Rough figures, taken from calculations and perturbed at random.

If approximate r²SCAN is used for Zr3Ru on amorphous HfO2 (remark: a learned potential made the glass), the resulting unrelaxed work of separation is 3.30 J/m2.
Evaluating the three-dimensional migration energy for interstitial In (Inᵢ) diffusion in yttrium(III) oxide (Ia3̄, bixbyite, charge state +3) with approximate r²SCAN gives 1.1 eV.
Within approximate r²SCAN, the segregation energy at the most favourable site for Ge solute in Ti at 850 K comes to -0.25 eV.
In approximate PBE0, the complex binding energy (Ge_Zr⁰ + Hf_Zr⁰ ⇌ (Ge_Zr-Hf_Zr)⁰, isolated defects minus complex) associated with the Hf-Ge pair (HfZr–GeZr) in monoclinic zirconium oxide is about 0.30 eV.
For Vac_In-mediated Sn_In diffusion in indium(III) phosphide (F4̄3m, zinc-blende, charge state -2), we find the approximate HSE three-dimensional migration energy to be 2.81 eV.
